Estimates for ideal, clean interfaces

Crystal & Theory & Remark & Interfacial work of separation [J/m²] \\
\hline
hexagonal Ru$_{7}$B$_{3}$(11-20)/cubic LaMg$_{3}$(111) interface & estimated r2SCAN+rVV10 & - & 3.83 \\
tetragonal TaO$_{2}$(101)/orthorhombic CaTiO$_{3}$(001) interface & estimated r2SCAN+rVV10 & this method failed a lab check: work of separation & 1.55 \\
Sr(111)/tugarinovite-type MoO$_{2}$(100) interface & estimated r2SCAN+rVV10 & this method has passed no lab check, and failed one on pairs that react & 2.13 \\
I-43d Y2C3(100) on Pna21 BiInO3(110) & estimated r2SCAN+rVV10 & this method failed a lab check: work of separation & 2.14 \\
cubic Cu(100)/hexagonal BaAg$_{5}$(11-21) interface & estimated r2SCAN+rVV10 & - & 2.17 \\
rhombohedral Ni$_{3}$Se$_{2}$(10-11)/tetragonal Nb$_{5}$Te$_{4}$(110) interface & estimated r2SCAN+rVV10 & - & 0.69 \\
Ta(110)/HfO$_{2}$(111) (baddeleyite type) interface & estimated r2SCAN+rVV10 & this method failed a lab check: a work of adhesion's change between two substrates & 2.26 \\
Na(110)/TiO$_{2}$(110) (brookite type) interface & estimated r2SCAN+rVV10 & this method failed a lab check: a work of adhesion's change between two substrates & 1.37 \\
hexagonal NiAs(10-11)/cubic LaPb$_{3}$(111) interface & estimated r2SCAN+rVV10 & - & 1.82 \\
Pm-3m ZrIr3(100) on P63/mmc NbSe2(0001) & estimated r2SCAN+rVV10 & - & 2.48 \\
cubic VTc(110)/tetragonal LaOF(101) interface & estimated r2SCAN+rVV10 & this method failed a lab check: work of separation & 1.37 \\
cubic HfMo$_{2}$(110)/hexagonal NiAs(10-10) interface & estimated r2SCAN+rVV10 & - & 3.71 \\
tetragonal MnPt(110)/tetragonal Bi$_{2}$O$_{2}$Se(101) interface & estimated r2SCAN+rVV10 & this method failed a lab check: work of separation & 1.44 \\
cubic Ta(111)/cubic TmTl(111) interface & estimated r2SCAN+rVV10 & - & 2.9 \\
orthorhombic Ag$_{2}$BaSnS$_{4}$(100)/tetragonal BaS$_{3}$(101) interface & estimated r2SCAN+rVV10 & - & 0.64 \\
orthorhombic TiSi(001)/hexagonal Li$_{3}$N(10-10) interface & estimated r2SCAN+rVV10 & this method failed a lab check: work of separation & 1.83 \\
cubic YbPd(110)/tetragonal BaWO$_{4}$(001) interface & estimated r2SCAN+rVV10 & this method failed a lab check: work of separation & 0.95 \\
orthorhombic W$_{2}$C(010)/tetragonal Cu$_{2}$ZnGeSe$_{4}$(101) interface & estimated r2SCAN+rVV10 & this method failed a lab check: work of separation & 2.71 \\
tetragonal Ag$_{2}$ZnSnS$_{4}$(001)/TiO$_{2}$(112) (I4$_{1}$/amd) interface & estimated r2SCAN+rVV10 & - & 0.47 \\
cubic NiMnSb(100)/cubic TaC(100) interface & estimated r2SCAN+rVV10 & - & 2.36 \\
orthorhombic ZrSi(111)/tetragonal Co$_{2}$B(101) interface & estimated r2SCAN+rVV10 & - & 3.7 \\
cubic FeRh(110)/orthorhombic ZrO$_{2}$(110) interface & estimated r2SCAN+rVV10 & this method failed a lab check: work of separation & 1.84 \\
trigonal Ni$_{2}$In$_{3}$(10-10)/orthorhombic GeS(100) interface & estimated r2SCAN+rVV10 & this method failed a lab check: work of separation & 1.14 \\
cubic ZrRh$_{3}$(110)/TiSi$_{2}$(021) (Cmcm) interface & estimated r2SCAN+rVV10 & - & 5.19 \\